Surrogate-model predictions

crystal & space group & case & method & result \\
\hline
wurtzite zinc oxide & - & Ge$_\text{Zn}$-Y$_\text{Zn}$ associate & surrogate HSE06 & binding energy (positive if they attract) (Ge_Zn(+2) + Y_Zn(+1) → Ge_Zn–Y_Zn(+3)) -0.82 eV \\
InGaZnO4 & P2/m & Ag on Zn's site next to Ge on Zn's site, an ordered alloy & estimated HSE06 & binding energy (positive if they attract) (Fermi level at the valence band's top) -0.15 eV \\